Estimates, from a fitted model

# ML-estimated volume per atom [Å³ per atom]; ML-estimated Debye θ [K]; ML-estimated highest phonon frequency [cm⁻¹]; ML-estimated formation enthalpy [eV/atom]
PrSn1.07Ge0.93: 25.2 244 197 -0.73
Na2Y2Al2TeO10: 11.60 573 796 -2.90
Si9H7I2Mo: 18.77 276 1794 -0.08
CsCoAu3C6N6: 19.52 173 2380 0.22
Fe1.01Se0.9S0.1: 18.67 215 323 -0.38
NaAg3Se2 (Fd-3m): 21.9 170 196 -0.42
SrTiV2O8: 14.07 425 969 -2.84
FeH14C12N8: 10.48 320 3403 0.06
Y2Mn(SeO)2: 19.21 295 496 -2.65
Y2Se4O11: 15.06 269 901 -1.88
Ca3TiBe2Si2Sb6O20: 14.10 374 1024 -2.44
Tl2WBr6: 30.4 111 228 -0.80
TbV4HO12: 13.00 387 1434 -2.53
BaEr2Ge3O10: 14.35 377 889 -2.83
Mn10H5F3N4Se: 11.31 431 1156 -0.88
La2AlGaO6: 11.44 499 736 -3.40
LiTe2GeF11: 14.56 252 678 -2.31
Li2CaHf0.95Zr0.05F8: 11.47 403 556 -3.86
Ba8Mn3N8: 22.6 217 698 -0.82
EuAs4HO12: 12.77 358 1362 -1.78
NaZn2Fe5Si8O24: 11.31 549 1084 -2.58
BaFBiS2: 24.9 210 328 -1.91
Li3DyB: 19.89 277 601 -0.20
Cu2H11C5I2SeN: 13.43 198 3163 -0.09
LiLu3Si2O8Cl2: 13.74 393 1033 -3.33
Ba6Er3Al4As3P8: 26.7 269 415 -1.25
CsNb2NdS7: 25.0 228 451 -1.45
H7PC4S2O2: 11.72 250 3174 -0.31
CdCl: 25.8 160 232 -0.98
K4Tb2S11: 25.5 239 451 -1.34
NdFeZn2O5 (P63/mmc): 12.03 436 685 -2.31
LiNbSe2O7: 13.43 359 938 -1.73